README: all listed values are machine-learned estimates of what the stated method would give and should not be cited as calculations or measurements. Some random noise has been added.

Turning to germanium containing substitutional Co and one Br atom in place of a host Ge atom as nearest neighbours, the ML-predicted HSE06 pair dissociation energy (energy needed to split the neutral pair into isolated neutral defects) amounts to 1.6 eV.
For a defect pair in germanium with one W atom in an interstitial position next to Ru at a site normally held by Ge, the binding energy (neutral pair relative to its separate neutral parts, positive if bound) at the ML-predicted HSE06 level of theory is 2.0 eV.
In the ML-predicted HSE06 description of a defect pair in SiGe with Ga on the Ge sublattice next to Cd on the Si sublattice, the binding energy (separated minus paired, all defects neutral) is 0.8 eV.
This section concerns the nearest-neighbour pair of substitutional Ta on the Ge site and N on the Si sublattice in SiGe, ordered as zinc blende (the real alloy is random), whose defect-pair binding energy (all species neutral, positive for attraction) in ML-predicted HSE06 is 2.8 eV.
The entry for substitutional Mo and one vanadium atom in an interstitial position in adjacent positions in the Si (Fd-3m) lattice records the ML-predicted HSE06 pair binding energy (neutral charge states, negative if unbound) as 2.22 eV.
Evaluating the defect binding energy (pair and separate parts all uncharged, positive means bound) for the nearest-neighbour configuration of the S_i defect and substitutional Ag in silicon with ML-predicted HSE06 gives 1.4 eV.
ML-predicted HSE06 puts the total binding energy (energy released on assembling the neutral cluster from isolated neutral defects) for the dopant-decorated vacancy BeSiV in Ge at about 0.58 eV.
Modelling Si with Nb at a site normally held by Si sitting right next to an interstitial Mn atom (remark: all defects neutral) with ML-predicted HSE06, one finds that the pairwise binding energy is 2.0 eV.
ML-predicted HSE06 interstitial-to-cluster binding energy for a single B interstitial trapped by the dopant-decorated vacancy Be2V in Si (remark: all defects neutral): 4.3 eV.
The short answer is that the ML-predicted HSE06 binding energy (energy released when two neutral defects form a neutral pair) for a single La atom replacing Si adjacent to one Pd atom in place of a host Ge atom in SiGe (F-43m) is 1.9 eV.
The ML-predicted HSE06 number for the incremental binding energy (separate cluster and interstitial minus the combined complex, all neutral) of interstitial Zn bound to the C4V cluster in Si (Fd-3m) is about 4.7 eV.
For reference, the ML-predicted HSE06 neutral-pair binding energy for the Zr interstitial with one Fe atom in an interstitial position as its nearest neighbour in SiGe, ordered as zinc blende (the real alloy is random) is 1.7 eV.
The neutral-pair binding energy that ML-predicted HSE06 assigns to the Cl interstitial and a single O atom replacing Si in adjacent positions in the Si lattice is about 3.04 eV.
For a single Ru interstitial held at a dopant-vacancy complex of composition B3V in Ge (Fd-3m), ML-predicted HSE06 gives the interstitial binding energy (relative to the existing neutral cluster and a distant neutral interstitial, positive if bound) as about 3.81 eV.
With the ML-predicted HSE06 functional, the neutral complex binding energy for the nearest-neighbour configuration of B at a site normally held by Ge and a single Hf atom replacing Ge in germanium works out to about 0.3 eV.
The predicted neutral complex binding energy for the nearest-neighbour configuration of the S_i defect and the C-on-Ge substitution in Ge, using ML-predicted HSE06, is 0.6 eV.
The ML-predicted HSE06 value of the incremental binding energy (separate cluster and interstitial minus the combined complex, all neutral) for the vacancy-centred Te3V cluster in germanium with a single Pd interstitial attached is 1.36 eV.
